Rough figures, taken from calculations and perturbed at random.

The predicted energy barrier for three-dimensional migration for Ruᵢ diffusion in CaF₂ (calcium difluoride) (Fm3̄m, no. 225, fluorite-type, charge state +1, unpaired electrons: 3) (remark: 1 of the search's elastic bands or relaxations gave no result, which could hide a lower path; r2SCAN's barrier changed by -0.36 eV from the smaller supercell to the larger, so it may not be converged in the cell's size), using approximate r²SCAN, is 2.90 eV.
For a system consisting of Ta migration by the interstitial mechanism in ZnO (P63mc, wurtzite, charge +3) (remark: In r2SCAN a form with the displaced host atom further from the guest, or the host further rearranged, lies up to 0.6 eV below the lowest compact form; In r2SCAN, at the highest saddle, a mostly filled level lies 0.18 eV above the host's conduction edge, so with that method's gap the defect may not hold this charge there), the approximate r²SCAN migration barrier within the (0 0 1) plane is about 0.6 eV.
Applied to Crᵢ diffusion in SiC (carborundum) (F4̄3m, no. 216, 3C, charge state +1, unpaired electrons: 5), approximate r²SCAN gives the energy barrier for three-dimensional migration as 2.7 eV.
Approximate HSE predicts the ΔE_m ([0 0 1] direction) for Tiᵢ diffusion in GeO₂ (germanium oxide) (P3₁21, no. 152, α-quartz, charge state +4) to be 1.6 eV.
For Mgᵢ diffusion in BN (boron nitride) (F4̄3m, no. 216, zinc-blende, charge state +2), the energy barrier for three-dimensional migration at the approximate r²SCAN level of theory is about 1.12 eV.
Property: ΔE_m ([0 0 1] direction); system: Taᵢ diffusion in HfO₂ (hafnium dioxide) (Pca2₁, no. 29, polar orthorhombic, charge state +2, unpaired electrons: 1) (remark: r2SCAN's barrier changed by +0.33 eV from the smaller supercell to the larger, so it may not be converged in the cell's size); approximate r²SCAN value: about 2.07 eV.
